Surrogate-model predictions

Pm-3m NbO(100) on P63mc CdS(10-10) | ML-estimated r²SCAN+rVV10 (remark: this method failed a lab check: work of separation) | work of separation W$_{sep}$: 1.68 J m-2
YSi(010) on top of triclinic HfZrO$_{4}$(110) [baddeleyite (110)] | ML-estimated r²SCAN+rVV10 (remark: this method failed a lab check: work of separation) | work of separation W$_{sep}$: 1.39 J m-2
Ca(111) on top of PtAl(100) | ML-estimated r²SCAN+rVV10 | work of separation W$_{sep}$: 2.38 J m-2
YOF(0001) (rhombohedral oxyfluoride structure) with a Pt$_{3}$Sn(111) overlayer | ML-estimated r²SCAN+rVV10 (remark: this method failed a lab check: a work of adhesion's change between two substrates) | work of separation W$_{sep}$: 0.45 J m-2
Rb$_{2}$Te(110) on top of CaSe(100) | ML-estimated r²SCAN+rVV10 | work of separation W$_{sep}$: 0.33 J m-2
Hf(0001) on top of Cr$_{2}$AlC(10-10) | ML-estimated r²SCAN+rVV10 | work of separation W$_{sep}$: 3.29 J m-2
LiCl(100) on top of BaMoO$_{4}$(001) | ML-estimated r²SCAN+rVV10 | work of separation W$_{sep}$: 0.44 J m-2
rhombohedral MoS$_{2}$(0001) on top of GaSe(0001) (P6$_{3}$/mmc) | ML-estimated r²SCAN+rVV10 | work of separation W$_{sep}$: 0.27 J m-2
Pt(111) on top of Ti$_{2}$AlC(0001) | ML-estimated r²SCAN+rVV10 | work of separation W$_{sep}$: 6.14 J m-2
Ru(0001) on top of Y$_{5}$Si$_{3}$(0001) | ML-estimated r²SCAN+rVV10 | work of separation W$_{sep}$: 3.88 J m-2
Nb$_{2}$B$_{3}$(111) on top of CaSnF$_{6}$(11-20) | ML-estimated r²SCAN+rVV10 (remark: this method failed a lab check: work of separation) | work of separation W$_{sep}$: 1.37 J m-2
LaOF(100) on top of BeSe(110) | ML-estimated r²SCAN+rVV10 | work of separation W$_{sep}$: 0.42 J m-2
TiSi$_{2}$(010) (C49 structure) with a RuAl(110) overlayer | ML-estimated r²SCAN+rVV10 (remark: this method has passed no lab check, and failed one on pairs that react) | work of separation W$_{sep}$: 4.09 J m-2
MnTiO$_{3}$(0001) on top of SiO$_{2}$(101) (I-42d) | ML-estimated r²SCAN+rVV10 | work of separation W$_{sep}$: 2.07 J m-2
Ta(100) on top of SrMoO$_{4}$(112) | ML-estimated r²SCAN+rVV10 (remark: this method failed a lab check: work of separation) | work of separation W$_{sep}$: 2.19 J m-2
Ta$_{2}$Se$_{3}$(10-1) on top of NbC(100) | ML-estimated r²SCAN+rVV10 | work of separation W$_{sep}$: 0.79 J m-2
Al-terminated Nb$_{2}$AlC(0001) (211 MAX structure) with a Ba(110) overlayer | ML-estimated r²SCAN+rVV10 (remark: this method has passed no lab check, and failed one on pairs that react) | work of separation W$_{sep}$: 1.79 J m-2
YSi(111) on top of TiIr$_{3}$(100) | ML-estimated r²SCAN+rVV10 | work of separation W$_{sep}$: 4.34 J m-2
P63/mmc Ti(0001) on I4/mmm Ba2ZrO4(001) | ML-estimated r²SCAN+rVV10 (remark: this method failed a lab check: work of separation) | work of separation W$_{sep}$: 1.5 J m-2
Fm-3m Yb(111) on P41212 SiO2(101) | ML-estimated r²SCAN+rVV10 (remark: this method failed a lab check: work of separation) | work of separation W$_{sep}$: 2.94 J m-2
ScS(100) on top of ferroelectric orthorhombic ZrO$_{2}$(100) | ML-estimated r²SCAN+rVV10 (remark: this method failed a lab check: work of separation) | work of separation W$_{sep}$: 1.79 J m-2
Pm-3m PrB6(111) on P-3m1 Ti2O(0001) | ML-estimated r²SCAN+rVV10 | work of separation W$_{sep}$: 3.91 J m-2
Y$_{2}$BiO$_{2}$(103) on top of Nb(100) | ML-estimated r²SCAN+rVV10 | work of separation W$_{sep}$: 2.3 J m-2
Nb$_{3}$Sn(111) on top of cubic ZrO$_{2}$(111) | ML-estimated r²SCAN+rVV10 (remark: this method failed a lab check: work of separation) | work of separation W$_{sep}$: 1.68 J m-2
V$_{3}$Sb(110) on top of Co$_{2}$MnGe(110) | ML-estimated r²SCAN+rVV10 | work of separation W$_{sep}$: 5.12 J m-2
P63/mmc AuSn(0001) on Fm-3m NaF(100) | ML-estimated r²SCAN+rVV10 (remark: this method failed a lab check: work of separation) | work of separation W$_{sep}$: 0.26 J m-2
ScTaO$_{4}$(010) on top of SiO$_{2}$(001) (P4$_{1}$2$_{1}$2) | ML-estimated r²SCAN+rVV10 | work of separation W$_{sep}$: 2.85 J m-2
Fm-3m Au(100) on R-3m Sb2Te3(0001) | ML-estimated r²SCAN+rVV10 (remark: this method failed a lab check: work of separation) | work of separation W$_{sep}$: 1.02 J m-2
Fe(110) on top of cubic CdSe(111)A | ML-estimated r²SCAN+rVV10 (remark: this method failed a lab check: work of separation) | work of separation W$_{sep}$: 1.67 J m-2
Y$_{2}$BiO$_{2}$(103) on top of RbLuS$_{2}$(10-14) | ML-estimated r²SCAN+rVV10 (remark: this method failed a lab check: work of separation) | work of separation W$_{sep}$: 1.16 J m-2
Hf(10-10) on top of YGe(001) | ML-estimated r²SCAN+rVV10 | work of separation W$_{sep}$: 2.42 J m-2
Na(111) on top of HfMo$_{2}$(111) | ML-estimated r²SCAN+rVV10 | work of separation W$_{sep}$: 1.62 J m-2